Machine-learning estimates for known or invented materials (not simulated directly)

With ML-r2SCAN, we obtain for a LuZr/a-HfO2 stack, with 7 O/nm² at the interface (remark: a learned potential made the glass) a unrelaxed work of separation of 3.66 J/m².
Calculations on Y4MnN5(001) (P4/nmm) with ML-r2SCAN yield a work function of 2.47 eV.
With ML-r2SCAN, we obtain for SrAl2Sb2 (P21/c) a bulk modulus of 40.0 GPa.
Calculations on Sr2Nb5O9(001) on KNO3(11-20) with ML-r2SCAN+rVV10 with HSE06 band edges (remark: this method failed a lab check) yield an electron barrier of 0.60 eV.